Estimated by a model fitted to DFT

ML-r2SCAN+rVV10 run on Mo2GaC(0001) (P6_3/mmc)/Tm(0001) (P6_3/mmc) interface finished: work of separation = 4 J/m²
ML-r2SCAN+rVV10 run on V3B4(001) (Immm)/Hf2S(0001) (P6_3/mmc) interface finished: work of separation = 4.9 J/m²
ML-r2SCAN+rVV10 run on YZn(110) (Pm-3m)/TiCoSb(110) (F-43m) interface (remark: this method failed a lab check: work of separation) finished: work of separation = 2.6 J/m²
ML-r2SCAN+rVV10 run on P4/nmm BaZrN2(001) on R-3m Al4C3(0001) finished: work of separation = 1 J/m²
ML-r2SCAN+rVV10 run on TmOI(001) (P4/nmm)/KH(110) (Fm-3m) interface finished: work of separation = 0.2 J/m²
ML-r2SCAN+rVV10 run on Hf2N2S(01-11) (P-3m1)/HfS3(001) (P2_1/m) interface finished: work of separation = 0.4 J/m²
ML-r2SCAN+rVV10 run on Bi2Sn2O7(110) (Fd-3m)/CaPtO3(110) (Cmcm) interface finished: work of separation = 1.2 J/m²
ML-r2SCAN+rVV10 run on ZrRh3(111) (Pm-3m)/SrTl(100) (Pm-3m) interface finished: work of separation = 2.5 J/m²
ML-r2SCAN+rVV10 run on Gd3BiO3(100) (C2/m)/SrZnF4(001) (I4_1/a) interface finished: work of separation = 1.2 J/m²
ML-r2SCAN+rVV10 run on Sc5Ge3(10-10) (P6_3/mcm)/CaI2(0001) (P-3m1) interface (remark: this method failed a lab check: work of separation) finished: work of separation = 0.3 J/m²
ML-r2SCAN+rVV10 run on SrMg(110) (Pm-3m)/Fe(100) (Im-3m) interface finished: work of separation = 2 J/m²
ML-r2SCAN+rVV10 run on P4/nmm Ta2Se(001) on Pm-3m VTc(100) finished: work of separation = 2 J/m²